Si0.84375Ge0.15625/Al0.625Ga0.375As0.875Sb0.125 on Ge(110) by ML-HSE06+SOC (remark: this method failed a lab check) => valence band offset (Si0.84375Ge0.15625 relative to Al0.625Ga0.375As0.875Sb0.125) 0.1 eV
Hf2AuAl [P4/mmm] by ML-r²SCAN => plasma frequency 5.1 eV
FeSe (iron(II) selenide) [P63/mmc], (0001) surface by ML-r2SCAN+rVV10 => E_vac − EF 5.1 eV
CaMgSnSb2 [Cmc21], temperature: 300 K by ML-r2SCAN+rVV10 => phonon thermal conductivity of the isotopically pure crystal 1.1 W/m-K
Zr5Ge3 on BeTe(001) by ML-r²SCAN => interfacial energy 0.5 J/m2
HfGa3(110) [Pm-3m] by ML-r²SCAN => E_vac − EF 4.2 eV
body-centered cubic vanadium, Ti in dilute solid solution by ML-r²SCAN => heat of solution with respect to the pure elemental solute 0.4 eV
BaWO4(001) (scheelite structure) with a Rh(001) overlayer by ML-r2SCAN+rVV10 with HSE06 band edges => barrier height ΦBn 2.4 eV